glassy Ge5Hf16Sb49Te30 was studied in ML-r2SCAN with HSE06's shift (remark: a learned potential made the glass; this method failed a lab check), where its estimated Tauc optical gap equals 0.66 eV. Within ML-r2SCAN with HSE06's shift, glassy Nb0.48B0.41Ta0.11O2.09 (remark: a learned potential made the glass; this method failed a lab check) is found to have an estimated Tauc optical gap of 4.35 eV.